Estimates, from a fitted model

# ML-estimated hardness H [gigapascals]
intermetallic HoMnCu3: 3.71
HgAsSe: 1.01
PdRh2InSi (palladium rhodium indium silicide): 5.8
intermetallic LiY66: 0.407
YRu2CP: 9.5
C0.7Ni0.3: 19.9
Al6P (aluminum phosphide): 3.87
K2PtO3 (potassium platinum oxide): 4.18
Sr2La3Tm3Cu3S13: 3.36
GeIrO: 12.1
Mn2.15Ir5As1.4B0.6 [P4/mbm, No. 127]: 6.7
Ti0.4Zr0.6B2 (titanium zirconium boride): 23.2
Ge2H2O3: 2.15
Zr2GeC: 4.59
Zr3GeC2: 4.12
intermetallic Cu2TcPd: 2.95